Output of a DFT surrogate for known or invented materials:

Crystal & Space group & Method & Predicted energy band gap [eV] \\
\hline
orthorhombic Sr₃RuN₄Se & Pnma, No. 62 & ML-r2SCAN & 0.86 \\